Surrogate-model predictions

Calculations on Pm-3m NbIr3(110) on P4/mmm MnGa(001) with ML-r2SCAN+rVV10 yield a work of interfacial separation of 5.29 J m⁻².

Calculations on I4/mcm Mo5Si3(110) on Pm-3m SrMg(110) with ML-r2SCAN+rVV10 yield a work of interfacial separation of 2.16 J m⁻².

With ML-r2SCAN+rVV10, we obtain for SrPd2(111) with a W5Si3(110) overlayer a work of interfacial separation of 2.43 J m⁻².

Calculations on Fm-3m HfO2(110) on I23 Bi12SiO20(110) with ML-r2SCAN+rVV10 yield a work of interfacial separation of 1.56 J m⁻².

Calculations on Fe3Al2Si4(001) with a monoclinic MoTe2(001) overlayer with ML-r2SCAN+rVV10 yield a work of interfacial separation of 1.49 J m⁻².

Calculations on Fm-3m Ag(110) on P4/nmm ThOSe(001) with ML-r2SCAN+rVV10 (remark: this method failed a lab check: work of separation) yield a work of interfacial separation of 0.86 J m⁻².

Calculations on Tm(0001) with a NdTe(100) overlayer with ML-r2SCAN+rVV10 yield a work of interfacial separation of 1.59 J m⁻².

Calculations on TaN(10-11) [P-6m2] with a CuAl2(211) overlayer with ML-r2SCAN+rVV10 yield a work of interfacial separation of 3.59 J m⁻².

Calculations on Pnna BiTaO4(100) on P63mc ZnO(11-20) with ML-r2SCAN+rVV10 yield a work of interfacial separation of 1.51 J m⁻².

Calculations on I4/mcm Ta2Si(211) on F-43m BN(100) with ML-r2SCAN+rVV10 (remark: this method failed a lab check: work of separation) yield a work of interfacial separation of 3.22 J m⁻².

With ML-r2SCAN+rVV10, we obtain for TlSbTe2(0001) with a Fe(110) overlayer (remark: this method failed a lab check: work of separation) a work of interfacial separation of 0.72 J m⁻².

With ML-r2SCAN+rVV10, we obtain for TiAl(101) with a PtCoO2(01-12) overlayer a work of interfacial separation of 3.62 J m⁻².

With ML-r2SCAN+rVV10, we obtain for Ti(0001) on Sn-ended SrSnO3(010) (orthorhombic perovskite structure) (remark: this method failed a lab check: a work of adhesion's change between two substrates) a work of separation (WoS) of 5.43 J m⁻².

Calculations on tetragonal MoO2(100) with an Y5Ge3(10-10) overlayer with ML-r2SCAN+rVV10 yield a work of interfacial separation of 2.96 J m⁻².

With ML-r2SCAN+rVV10, we obtain for I4/mmm HfH2(101) on P42/mnm FeF2(101) (remark: this method failed a lab check: work of separation) a work of interfacial separation of 1.74 J m⁻².

Calculations on Cmcm YSi(010) on P-6m2 TaN(10-11) with ML-r2SCAN+rVV10 yield a work of interfacial separation of 3.19 J m⁻².

With ML-r2SCAN+rVV10, we obtain for Fm-3m Cu(100) on Fm-3m Na2Se(110) (remark: this method failed a lab check: work of separation) a work of interfacial separation of 0.93 J m⁻².

With ML-r2SCAN+rVV10, we obtain for MgB4(001) with a BeAl2O4(100) overlayer a work of interfacial separation of 2.77 J m⁻².

Calculations on PdS(101) with a Mg2Si(110) overlayer with ML-r2SCAN+rVV10 yield a work of interfacial separation of 1.85 J m⁻².

With ML-r2SCAN+rVV10, we obtain for P21212 Pd7Se4(010) on Pnma GeS(001) (remark: this method failed a lab check: work of separation) a work of interfacial separation of 1.13 J m⁻².

With ML-r2SCAN+rVV10, we obtain for Nb5B6(010) with a LaPb3(100) overlayer a work of interfacial separation of 2.54 J m⁻².

Calculations on TiSe(10-10) with a V3B4(001) overlayer with ML-r2SCAN+rVV10 yield a work of interfacial separation of 2.8 J m⁻².

With ML-r2SCAN+rVV10, we obtain for Pnnm Pd2B(110) on P-6m2 WC(11-20) a work of interfacial separation of 3.13 J m⁻².

With ML-r2SCAN+rVV10, we obtain for Mg(0001) bonded to rock salt-structured LiCl(110) (remark: this method failed a lab check: a work of adhesion's change between two substrates) a work of separation (WoS) of 0.3 J m⁻².

With ML-r2SCAN+rVV10, we obtain for Al(111) on YAlO3(100) (orthorhombic perovskite structure) (remark: this method failed a lab check: a work of adhesion's change between two substrates) a work of separation (WoS) of 1.15 J m⁻².

With ML-r2SCAN+rVV10, we obtain for KCuO2(110) with a ScRh3(111) overlayer (remark: this method failed a lab check: work of separation) a work of interfacial separation of 1.96 J m⁻².

With ML-r2SCAN+rVV10, we obtain for YSi(001) with a rock-salt NbN(100) overlayer a work of interfacial separation of 1.64 J m⁻².

With ML-r2SCAN+rVV10, we obtain for ThCl4(001) with a WC(10-10) overlayer (remark: this method failed a lab check: work of separation) a work of interfacial separation of 0.39 J m⁻².

Calculations on Pm-3m PrHg(111) on Immm Nb3B4(001) with ML-r2SCAN+rVV10 yield a work of interfacial separation of 2.79 J m⁻².

Calculations on Pm-3m ThRh3(100) on Fm-3m Pd(100) with ML-r2SCAN+rVV10 yield a work of interfacial separation of 4 J m⁻².

With ML-r2SCAN+rVV10, we obtain for CuPd(110) bonded to ζ-Fe2N-structured V2C(110) (remark: this method has passed no lab check, and failed one on pairs that react) a work of separation (WoS) of 3.93 J m⁻².

Calculations on R-3m PdCoO2(01-12) on I-42d ZnSiAs2(101) with ML-r2SCAN+rVV10 (remark: this method failed a lab check: work of separation) yield a work of interfacial separation of 0.72 J m⁻².